These notes report only estimates from a machine-learned model of what the named methods would give, not calculations or measurements. Some random noise has been added.

In the ML-estimated r2SCAN description of the Pd interstitial at the boundary between Si(110) and a film of V3Sn (remark: an idealized interface), the solute segregation energy (energy with the dopant at its preferred interface site less that with it in the semiconductor) is -2.1 eV.
For Na(110) bonded to B-ended aluminium diboride-type TiB2(0001) with S at a coverage of 0.33 ML in between (remark: not checked against measurements), ML-estimated r2SCAN gives the interfacial work of separation as 1.1 J/m².
Checked the ML-estimated r2SCAN work of adhesion (energy per area to part the interface into relaxed surfaces, leaving the impurity where the energy is lower) for the interface between Ru(0001) and C-ended W2C(110) (ζ-Fe2N structure) containing 1/2 ML of Ti (remark: not checked against measurements) and got about 3.7 J/m².
The ML-estimated r2SCAN data give the solute segregation energy (energy with the dopant at its preferred interface site less that with it in the semiconductor) for an extra Au atom between lattice sites sitting between the amorphous PrYO3 film and the Ge(001) surface (remark: an idealized interface; a learned potential made the glass) as -2.53 eV.
ML-estimated r2SCAN minimum segregation energy (interface minus semiconductor interior, at the most favourable site) for the Co_i defect at an interface site in the Hf2Si/SiGe(001) stack (remark: an idealized interface): -2.5 eV.
